Surrogate-model predictions

monoclinic hafnium(IV) oxide [P21/c], vanadium in an interstitial position paired with Ni in an interstitial position; ML-predicted HSE (remark: shallow levels aren't counted); transition level above valence band (+3/+2): 2.83 eV
elemental silicon, F–Cr defect pair (F_i–Cr_i); ML-estimated HSE (remark: shallow levels aren't counted); transition level above valence band (+2/0): 0.24 eV
bixbyite scandium sesquioxide [Ia-3], migration of the Be interstitial, charge state +2; surrogate r²SCAN; migration barrier: 1.79 eV
Ga2O3 [C2/m], Nb migration by the vacancy mechanism, β-phase, on Ga's site, paired with a vacancy of Ga, charge -3; estimated r²SCAN; migration barrier: 2.43 eV
aluminium nitride, migration of the S_N–v_N pair, charge state 0; ML-predicted r²SCAN; migration barrier: 5.13 eV
quartz (silicon(IV) oxide) [P3221], N–Na defect pair (N_i–Na_Si); ML-HSE (remark: shallow levels aren't counted); transition level above valence band (0/-1): 2.65 eV
monoclinic ZrO2 [P21/c], Ba on Zr's site next to Hf on Zr's site; ML-predicted HSE (remark: shallow levels aren't counted); transition level above valence band (0/-2): 1.59 eV
orthorhombic disilicon dinitride oxide [Cmc21], migration of the Ti interstitial, charge state 0; estimated HSE; migration barrier: 0.83 eV
2H-tungsten(IV) selenide [P63/mmc], O–Be defect pair (O_Se–Be_W); surrogate HSE (remark: shallow levels aren't counted); transition level above valence band (-3/-4): 1.44 eV
TaN [P-6m2], Ge migration by the vacancy mechanism, WC-type, on N's site, paired with a vacancy of N; estimated r²SCAN; migration barrier: 5.12 eV
zinc telluride, migration of the Ta interstitial, charge state 0; ML-HSE; migration barrier: 1.44 eV
hafnon (hafnium(IV) silicate), F–B defect pair (F_O–B_Hf); ML-HSE; binding energy (positive if they attract) (B_Hf(-3) + F_O(-1) → B_Hf–F_O(-4)): 0.25 eV
gallium mononitride, C–P defect pair (C_i–P_N); surrogate HSE; binding energy (positive if they attract) (P_N(0) + C_i(-1) → P_N–C_i(-1)): 0.36 eV
molybdenite (moly disulfide) [P63/mmc], Mo–Ca defect pair (Mo_i–Ca_Mo); estimated HSE (remark: shallow levels aren't counted); transition level above valence band (+1/0): 0.05 eV
gallium(III) antimonide, Te–C defect pair (Te_Sb–C_Sb); ML-HSE; binding energy (positive if they attract) (between neutral defects): 1.01 eV
sphalerite (zinc monosulfide), Ga–Al defect pair (Ga_Zn–Al_Zn); ML-predicted HSE; binding energy (positive if they attract) (between neutral defects): 0.97 eV
indium monophosphide, Ni–Cu defect pair (Ni_i–Cu_i); surrogate HSE; binding energy (positive if they attract) (Fermi level at mid-gap): 0.2 eV
C [Fd-3m], Cd migration by the interstitial mechanism, diamond-cubic, charge +2; ML-predicted r²SCAN; migration barrier: 2.82 eV
indium gallium zinc oxide [P2/m], Co–Si defect pair (Co_i–Si_Zn), atomically ordered alloy; surrogate HSE; binding energy (positive if they attract) (Fermi level at mid-gap): -1.15 eV
MgO [Fm-3m], Cu migration by the interstitial mechanism, rock-salt, charge +2; estimated r²SCAN; migration barrier: 0.71 eV
β-trisilicon tetranitride, vacancy–Ca defect pair (v_N–Ca_Si); ML-predicted HSE; binding energy (positive if they attract) (Ca_Si(-2) + v_N(0) → Ca_Si–v_N(-2)): 2.31 eV
rhombohedral yttrium oxide fluoride [R-3m], migration of the Sn interstitial, charge state 0; surrogate r²SCAN; migration barrier: 1.49 eV
Cu2O [Pn-3m], Ni migration by the interstitial mechanism, cuprite, charge +3; estimated HSE; migration barrier: 0.5 eV
h-BN [P63/mmc], Ga on B's site next to Sn on B's site; estimated HSE; binding energy (positive if they attract) (Fermi level at mid-gap): -0.08 eV
hexagonal La2O3 [P-3m1], Fe on La's site next to Sn on La's site; ML-estimated HSE (remark: shallow levels aren't counted); transition level below conduction band (0/-2): 1.66 eV
theta-aluminum(III) oxide [C2/m], Zr–Hf defect pair (Zr_Al–Hf_Al); ML-HSE; binding energy (positive if they attract) (Fermi level at the conduction band's bottom): 0.99 eV
hafnium zirconate [Pc], Ge–Be defect pair (Ge_Zr–Be_Hf), atomically ordered alloy; ML-estimated HSE; binding energy (positive if they attract) (between neutral defects): 0.77 eV
alpha-tin(II) oxide, N–N defect pair (N_i–N_O); ML-HSE; binding energy (positive if they attract) (between neutral defects): 1.66 eV
aluminium arsenide, migration of the Br interstitial, charge state +1; ML-predicted r²SCAN; migration barrier: 1.34 eV
gallium monophosphide, vanadium in an interstitial position paired with a missing Ga atom; ML-HSE; binding energy (positive if they attract) (Fermi level at the valence band's top): 1.87 eV
α-quartz germanium(IV) oxide, Co–Si defect pair (Co_i–Si_Ge); ML-HSE (remark: shallow levels aren't counted); transition level above valence band (+1/-1): 4.98 eV
4H-carborundum, O–Al defect pair (O_i–Al_C); surrogate HSE; binding energy (positive if they attract) (Al_C(+2) + O_i(+1) → Al_C–O_i(+3)): 2.04 eV